| Formula | Space group | System | Method | Remark | Result |
|---|---|---|---|---|---|
| MoTaGaC | P6₃mc, hexagonal | - | ML-r²SCAN | - | G-modulus 118 GPa |
| Gd4AgGa12 | Im-3m | (110) surface | ML-r²SCAN | - | surface formation energy 1.07 J m⁻² |
| ScGa on GaSb(001) | - | - | ML-r²SCAN | - | interface energy E_int 0.18 J m⁻² |
| junction between PbSn₀.₂₅Hf₀.₇₅O₃ and KNb₀.₇₅Ta₀.₂₅O₃, strained to LaSc₀.₅Lu₀.₅O₃ (001) | - | - | an ML model of a dielectric-dependent hybrid with spin–orbit coupling | this method failed a lab check | valence band offset of PbHf₀.₇₅Sn₀.₂₅O₃ with respect to KTa₀.₂₅Nb₀.₇₅O₃ 0.44 eV |
| junction between YScO₃ and LaSc₀.₅Al₀.₅O₃, strained to SrTiO₃ (001) | - | - | an ML model of a dielectric-dependent hybrid with spin–orbit coupling | this method failed a lab check | valence band offset of YScO₃ with respect to LaAl₀.₅Sc₀.₅O₃ 0.04 eV |
| CuAl2 on InAs(001) | - | - | ML-r²SCAN with HSE06 band edges | this method failed a lab check | Schottky barrier to the conduction band -0.49 eV |
| NiBi on a-HfO₂ | - | - | ML-r²SCAN | a learned potential made the glass | unrelaxed work of adhesion 0.10 J m⁻² |
| ThRh₃Zn₂ | P-3m1, trigonal | - | ML-r²SCAN | - | estimated electronic band gap 0.00 eV |
| Hf(0001) on W-ended WC(0001) (tungsten carbide structure) | - | - | ML-r²SCAN+rVV10 | this method failed a lab check | separation work 4.78 J m⁻² |
| junction between Ga₀.₈₇₅Al₀.₁₂₅P and In₀.₀₆₂₅Ga₀.₉₃₇₅As₀.₁₈₇₅P₀.₈₁₂₅, strained to AlP₀.₈₇₅Sb₀.₁₂₅ (110) | - | - | ML-HSE06 with spin–orbit coupling | this method failed a lab check | valence band offset of Al₀.₁₂₅Ga₀.₈₇₅P with respect to In₀.₀₆₂₅Ga₀.₉₃₇₅As₀.₁₈₇₅P₀.₈₁₂₅ -0.14 eV |
| Cr3Si-type V₃Ni | - | - | ML-r²SCAN | without LO-TO splitting | highest phonon wavenumber at q = 0 (without LO–TO splitting) 337 cm⁻¹ |
| MgCdTe₂ | P3m1, trigonal | Li replacing Mg | ML-HSE06 | further charges may be stable | (0/-) thermodynamic transition level above the valence band edge 0.16 eV |
| OsTa₃C₄ | P6₃mc, hexagonal | - | ML-PBEsol | - | estimated electronic band gap 0.00 eV |
| pyrite-type CuS₂(100)/hexagonal TaS₂(0001), lattice match 2 | - | - | ML-r²SCAN+rVV10 | this method failed a lab check | ideal work of separation (W_sep) 0.35 J m⁻² |
| SrFe3O(PO4)3 | P21/m | Sr and Fe on each other's sites, charge: 0 | ML-r²SCAN+U | - | formation energy of a close antisite pair 3.28 eV |
| Ra₂NbF₈ | Cm, monoclinic | N replacing Ra, in the growth that favours it most | ML-r²SCAN with HSE06 band edges | further charges may be stable | ΔHf (EF = E_VBM + Eg/2) 3.03 eV |